Estimated by a model fitted to DFT

compound, space group, case, theory, remark, result
α-quartz SiO2, No. 154, F replacing O neighboring a native O interstitial, surrogate hybrid DFT (HSE06), -, binding energy (positive if they attract) (between neutral defects) 4.67 eV
diamond cubic Si, -, substitutional Hf atom neighboring a substitutional Pt atom, ML-hybrid DFT (HSE06), shallow levels aren't counted, transition level below conduction band (+1/0) 0.8 eV
monoclinic ZrO2, -, Mo replacing Zr neighboring W replacing Zr, ML-hybrid DFT (HSE06), shallow levels aren't counted, transition level above valence band (-1/-2) 4.87 eV
h-BN, No. 194, P replacing N neighboring S replacing N, estimated hybrid DFT (HSE06), -, binding energy (positive if they attract) (P_N(0) + S_N(+1) → P_N–S_N(+1)) -0.09 eV
cubic Y2O3, -, B replacing Y neighboring Ge replacing Y, surrogate hybrid DFT (HSE06), -, binding energy (positive if they attract) (B_Y(+1) + Ge_Y(+1) → B_Y–Ge_Y(+2)) 0.74 eV
wurtzite GaN, No. 186, N vacancy neighboring a native Ga interstitial, ML-hybrid DFT (HSE06), -, binding energy (positive if they attract) (Fermi level at mid-gap) 1.31 eV
4H-SiC, P63mc, Sb on C's site next to interstitial O, surrogate hybrid DFT (HSE06), -, binding energy (positive if they attract) (Sb_C(+1) + O_i(0) → Sb_C–O_i(+1)) 0.12 eV
α-Al2O3, No. 167, Si replacing O neighboring Mn at an interstitial site, ML-predicted hybrid DFT (HSE06), shallow levels aren't counted, transition level above valence band (-2/-3) 7.99 eV